Read every value below as a machine-learned estimate of what the stated method would give, not as a calculation or measurement. Some random noise has been added.

In the case of Sb on a host lattice site at the boundary between Si(001) and a film of WSi2 (remark: an idealized interface), the energy of segregation (dopant at the optimal interface site minus dopant in the semiconductor) from ML-predicted r2SCAN is about -0.6 eV.
For the complex formed when interstitial Cl joins a cluster of one Ga substituted next to a vacancy in Si, the trap binding energy (last interstitial only, all species neutral, positive if trapped) at the ML-predicted HSE06 level of theory is 4.2 eV.
Next is interstitial Ni at the interface of Ge(110) with an overlayer of LaGe (relaxed from COD 7222537) (remark: an idealized interface), where ML-predicted r2SCAN puts the interface segregation energy (lowest-energy interface site minus semiconductor bulk site) at -1.45 eV.
With ML-predicted HSE06, the vacancy-dopant cluster binding energy (amount by which the neutral cluster lies below all its isolated neutral parts) for a single In2S2V defect in diamond-cubic germanium (Fd-3m) is about 5.8 eV.
Checked the ML-predicted HSE06 binding energy for neutral defects (positive = bound) for an interstitial chromium atom complexed with an interstitial scandium atom in rutile O$_2$Ti (P4$_2$/mnm, No. 136) and got -0.5 eV.
When diamond-cubic Ge (Fd-3m) containing an interstitial S atom attached to the vacancy-centred SbV cluster is treated with ML-predicted HSE06, the interstitial trapping energy (energy before capture minus energy after, neutral charge states throughout) is 3.2 eV.
ML-predicted r2SCAN | the W5Si3 (W5Si3 type)/Si(111) heterointerface hosting the Ge-on-Si substitution (remark: an idealized interface) | segregation energy (negative when the best interface site is more stable than a site inside the semiconductor) | 0.30 eV
ML-predicted r2SCAN energy of segregation (dopant at the optimal interface site minus dopant in the semiconductor) for the a-B0.9Hf0.1O1.55/Si(001) interface with a single C interstitial (remark: an idealized interface; a learned potential made the glass): about -0.9 eV.
For the Pb(111)/rutile-structured MgF2(110) stack with P impurities at 1.1e15 cm⁻² between the layers (remark: not checked against measurements), ML-predicted r2SCAN gives the relaxed work of separation (cost per unit area of detaching the film, with the impurity on the more favourable face) as about 0.4 J/m².
Turning to In on W's site next to interstitial Sc in 2H-WSe2 (P63/mmc), the ML-predicted HSE06 association energy (neutral pair from neutral constituents, positive means attraction) amounts to 1.8 eV.
For W on Ge's site next to interstitial Cr in diamond-cubic Ge (Fd-3m), the ML-predicted HSE06 complex binding energy for neutral pair from neutral constituents (positive = bound) is about 2.00 eV.
Density functional theory with ML-predicted r2SCAN puts the interfacial dopant segregation energy for interstitial W at the buried interface of YGe-covered Si(001) (remark: an idealized interface) at about -2.2 eV.
The ML-predicted r2SCAN value of the bulk-to-interface transfer energy (dopant energy at the best interface site minus that in the semiconductor) for Co at an interstitial site at the interface of Si(111) with an overlayer of NiGe (remark: an idealized interface) is about -2.20 eV.
In ML-predicted r2SCAN, the dopant segregation energy associated with Be on the Si sublattice placed at the a-Al0.9Mg0.1O1.45-on-SiGe(001) interface (remark: an idealized interface; a learned potential made the glass) is about -1.63 eV.
For a system consisting of the Ni(111)/N-terminated ε-Fe2N-structured Ta2N(11-21) stack with N at 7.8 atoms per nm² between the layers (remark: this method has passed no lab check, and failed one on pairs that react), the ML-predicted r2SCAN+rVV10 relaxed work of separation is 1.46 J/m².
What does ML-predicted HSE06 give for the complex binding energy (neutral defects, energy cost of separating the pair) of a Sb–Fe defect pair (Sb$_{Si}$–Fe$_{i}$) in zinc-blende SiGe (No. 216, an ordered alloy)? about 0.24 eV.
